P4/nmm LaCuOSe(100) on Fm-3m MgO(100) / ML-r²SCAN+rVV10 with HSE06 band edges / valence band offset (LaCuOSe relative to MgO): 2.22 eV
Fm-3m KBr(100) on R-3m Ba3V2O8(01-15) / ML-r²SCAN+rVV10 with HSE06 band edges / valence band offset (KBr relative to Ba3V2O8): 0.56 eV
LiCoO2 (0001) [R-3m]/V2Se5 (100) [C2/c] interface / ML-r²SCAN+rVV10 with HSE06 band edges / valence band offset (LiCoO2 relative to V2Se5): -0.86 eV
ThS2 (100) [Pnma]/RbLuSe2 (0001) [R-3m] interface / ML-r²SCAN+rVV10 with HSE06 band edges / valence band offset (ThS2 relative to RbLuSe2): -1.80 eV
CaBr2 (100) [Pnnm]/BaZnOS (010) [Cmcm] interface / ML-r²SCAN+rVV10 with HSE06 band edges / valence band offset (CaBr2 relative to BaZnOS): -1.15 eV
ZnSb (010) [Pbca]/AlInP2 (112) [P-4m2] [zincblende (110)] interface / ML-r²SCAN+rVV10 with HSE06 band edges / valence band offset (ZnSb relative to AlInP2): 0.97 eV
Si (111) [Fd-3m]/Nd2O3 (0001) [P-3m1] interface / ML-r²SCAN+rVV10 with HSE06 band edges (remark: 4f levels left out) / valence band offset (Si relative to Nd2O3): 3.08 eV
SrF2 (110) [Fm-3m]/CuAlS2 (110) [I-42d] interface / ML-r²SCAN+rVV10 with HSE06 band edges / valence band offset (SrF2 relative to CuAlS2): -4.81 eV
SrMg2As2 (0001) [P-3m1]/CuInSe2 (103) [I-42d] interface, coincidence cell 2 / ML-r²SCAN+rVV10 with HSE06 band edges / valence band offset (SrMg2As2 relative to CuInSe2): 0.09 eV
Fm-3m LiCl(100) on P42/mnm SnO2(110) / ML-r²SCAN+rVV10 with HSE06 band edges / valence band offset (LiCl relative to SnO2): 0.46 eV
SrMg2N2 (0001) [P-3m1]/BeSiN2 (010) [Pna2_1] interface, coincidence cell 2 / ML-r²SCAN+rVV10 with HSE06 band edges / valence band offset (SrMg2N2 relative to BeSiN2): 1.05 eV
CdSe (10-10) [P6_3mc]/InF3 (0001) [R-3c] interface / ML-r²SCAN+rVV10 with HSE06 band edges / valence band offset (CdSe relative to InF3): 4.28 eV
Bi2Te3 (0001) [R-3m]/AgI (110) [F-43m] interface / ML-r²SCAN+rVV10 with HSE06 band edges / valence band offset (Bi2Te3 relative to AgI): 0.25 eV
Pbca HfO2(001) on P-3m1 La2O3(0001) / ML-r²SCAN+rVV10 with HSE06 band edges / valence band offset (HfO2 relative to La2O3): -0.96 eV
HfO2 (010) [Pbca]/Zr3GeO8 (001) [I-42m] interface / ML-r²SCAN+rVV10 with HSE06 band edges / valence band offset (HfO2 relative to Zr3GeO8): 0.05 eV
P-31m PbSb2O6(11-20) on Pn-3m Cu2O(110) / ML-r²SCAN+rVV10 with HSE06 band edges / valence band offset (PbSb2O6 relative to Cu2O): -1.54 eV
MgTa2O6 (100) [P4_2/mnm]/BaSnO3 (110) [Pm-3m] interface / ML-r²SCAN+rVV10 with HSE06 band edges / valence band offset (MgTa2O6 relative to BaSnO3): 0.11 eV
BiOCl (001) [P4/nmm]/InSb (110) [F-43m] interface / ML-r²SCAN+rVV10 with HSE06 band edges / valence band offset (BiOCl relative to InSb): -3.50 eV
PdP2O6 (210) [Pmna]/PtS (100) [P4_2/mmc] interface, coincidence cell 2 / ML-r²SCAN+rVV10 with HSE06 band edges / valence band offset (PdP2O6 relative to PtS): -1.20 eV
R3m Sb2TeSe2(0001) on P42/nmc ZrO2(100) / ML-r²SCAN+rVV10 with HSE06 band edges / valence band offset (Sb2TeSe2 relative to ZrO2): 1.99 eV
C (111) [Fd-3m]/ZrOS (100) [P2_13] interface / ML-r²SCAN+rVV10 with HSE06 band edges / valence band offset (C relative to ZrOS): 0.82 eV
SrTiO3 (100) [Pm-3m]/AlInN2 (010) [Pmc2_1] [wurtzite (10-10)] interface / ML-r²SCAN+rVV10 with HSE06 band edges / valence band offset (SrTiO3 relative to AlInN2): -0.80 eV
LiCl (100) [Fm-3m]/InSb (111)A [F-43m] interface / ML-r²SCAN+rVV10 with HSE06 band edges / valence band offset (LiCl relative to InSb): -3.97 eV
I-42d AgAlS2(103) on I4/mmm K2HgO2(101) / ML-r²SCAN+rVV10 with HSE06 band edges / valence band offset (AgAlS2 relative to K2HgO2): -0.61 eV
R-3 MnTiO3(10-14) on I-42d CuInSe2(101) / ML-r²SCAN+rVV10 with HSE06 band edges / valence band offset (MnTiO3 relative to CuInSe2): -1.47 eV
CdS (0001)A [P6_3mc]/ZnF2 (110) [P4_2/mnm] interface / ML-r²SCAN+rVV10 with HSE06 band edges / valence band offset (CdS relative to ZnF2): 2.87 eV
Cu3VS4 (110) [P-43m]/PbTe (110) [Fm-3m] interface / ML-r²SCAN+rVV10 with HSE06 band edges / valence band offset (Cu3VS4 relative to PbTe): -0.39 eV
P42/mnm GeO2(110) on 6H SiC(10-10) / ML-r²SCAN+rVV10 with HSE06 band edges / valence band offset (GeO2 relative to SiC): -1.98 eV
Ag3PO4 (110) [P-43n]/CuInS2 (101) [I-42d] interface / ML-r²SCAN+rVV10 with HSE06 band edges / valence band offset (Ag3PO4 relative to CuInS2): -0.71 eV
SrF2 (111) [Fm-3m]/SiC (100) [F-43m] interface / ML-r²SCAN+rVV10 with HSE06 band edges / valence band offset (SrF2 relative to SiC): -5.24 eV
SiC2N4 (100) [Pn-3m]/Sm2O2Te (101) [I4/mmm] interface / ML-r²SCAN+rVV10 with HSE06 band edges (remark: 4f levels left out) / valence band offset (SiC2N4 relative to Sm2O2Te): -2.34 eV
Cs2SnCl6 (100) [Fm-3m]/Cu2MgSiS4 (110) [Pmn2_1] interface / ML-r²SCAN+rVV10 with HSE06 band edges / valence band offset (Cs2SnCl6 relative to Cu2MgSiS4): -2.16 eV